Estimates, from a fitted model

Columns: ML-estimated bulk modulus [GPa]; ML-estimated enthalpy of formation [eV/at.]
Bi2 Mg1 O4: 59 -1.73
CuS3N2.92I0.08O2: 14.9 -0.03
Mo₃Sb₅.₉Te₁.₁: 112 -0.16
B6 Re1: 277 -0.23
O4 Si1 Sr1: 82 -2.81
Na₀.₃₃V₂Cl₀.₀₆O₄.₉₄: 67 -2.37
Sb₀.₉₉As₁.₀₁S₃ (R3̄m, #166): 23.8 -0.24
In1 K1 O2 (R3̄m, #166): 99 -1.88